Predictions of a model fitted to DFT:

When the (110) surface of Co7GaSi16 [Fm-3m] is calculated with ML-r2SCAN, the work function φ is 4.92 eV.
When SiGe(110) deposited on BaSrTi2O6(110) [perovskite (100)] is calculated with ML-r2SCAN+rVV10 with HSE06 band edges, the E_v(SiGe) - E_v(BaSrTi2O6) is 2.99 eV.
We ran ML-r2SCAN with HSE06 band edges on a vacant O site (Va_O) in monoclinic Ba4LaYO7 [C2] (in the growth that favours it most) (remark: further charges may be stable) and found that its formation energy for E_F in the middle of the band gap is -1.50 eV.
When monoclinic Hf5Nb4GaAg15Ir5 [Cm] is calculated with ML-r2SCAN, the estimated VBM–CBM gap is 0.00 eV.
We ran ML-PBEsol on hexagonal MgNi3Ga2(21-31) [P6/mmm] and found that its work function φ is 4.45 eV.
We ran ML-r2SCAN on tetragonal YPd2GeP [I4mm] and found that its compression modulus is 133 GPa.
We ran ML-PBEsol on monoclinic YLaCo2Al4 [P2_1/m] and found that its estimated VBM–CBM gap is 0.00 eV.
When monoclinic ordered Ga0.125In0.875P [C2] is calculated with ML-r2SCAN+rVV10, the isotopically pure average lattice thermal conductivity at room temperature (r2SCAN, BTE) is 40 W/m-K.
We ran ML-r2SCAN on triclinic Cr11O15N [P1] and found that its CBM effective mass is 8.9 m_0.
We ran ML-r2SCAN on orthorhombic Ba3V4Ag3 [Cmcm] and found that its electrical resistivity at 300 K is 149 μΩ-cm.
When tetragonal NiGaAlS4 [P4_122] is calculated with ML-r2SCAN+rVV10, the formation energy from the elements is -0.91 eV/atom.
We ran ML-HSE06 on triclinic CaGe2O5(111) (from the bulk band edges) and found that its IP is 7.91 eV.
We ran ML-r2SCAN on Pt in the Al matrix (T = 550 K) and found that its grain boundary segregation free energy is -0.57 eV.
When (SiO2)0.675(Y2O3)0.325 glass is calculated with ML-r2SCAN with HSE06's shift (remark: a learned potential made the glass; this method failed a lab check), the estimated Tauc bandgap E_g is 6.30 eV.
We ran ML-r2SCAN+rVV10 on Ge45Te39S16 glass (at.%) (remark: a learned potential made the glass) and found that its modulus of elasticity in tension is 27.6 GPa.
When Zr incorporated on the La sublattice (Zr_La) in orthorhombic SrLaInO4 [Pca2_1] (in the growth that favours it most) is calculated with ML-r2SCAN with HSE06 band edges (remark: further charges may be stable), the formation energy for E_F in the middle of the band gap is 0.76 eV.
When the interface of Al0.0625Ga0.9375P0.6875Sb0.3125 with Al0.875Ga0.125As0.75Sb0.25, (001) orientation, at the in-plane lattice constant of GaAs is calculated with ML-HSE06 + spin-orbit coupling (remark: this method failed a lab check), the E_v(Al0.0625Ga0.9375P0.6875Sb0.3125) - E_v(Al0.875Ga0.125As0.75Sb0.25) is 0.18 eV.
We ran ML-r2SCAN on trigonal Mn3Zn2In3Sn4IrRh [P3m1] and found that its free-carrier plasma frequency is 3.59 eV.
When a Te interstitial (Te_i) in rhombohedral Ba3V2Te8 [R-3m] is calculated with ML-DD-RSH-CAM (remark: further charges may be stable), the E(+/0) - E_VBM is 0.28 eV.
We ran ML-r2SCAN on orthorhombic Mn3Al9Ge [Amm2] and found that its direction-averaged coefficient of linear thermal expansion (CLTE) at room temperature is 14.5 ppm/K.
We ran ML-r2SCAN on Te in Ni at 450 K and found that its grain boundary segregation free energy is -0.94 eV.
When the (111) surface of GaSi3C3N [Pm] (from the bulk band edges) is calculated with ML-HSE06, the IP is 6.17 eV.
We ran ML-r2SCAN on the platinum–gallium anti-site defect pair in rhombohedral Pt3Ga4 [R-3m] (charge: 0) and found that its antisite pair formation energy (nearby sites) is 1.54 eV.
When S incorporated on the Se sublattice (S_Se) in trigonal AgInP2Se6 [P-31c] (in the growth that favours it most) is calculated with ML-r2SCAN+rVV10 with HSE06 band edges (remark: further charges may be stable), the formation energy for E_F in the middle of the band gap is 0.02 eV.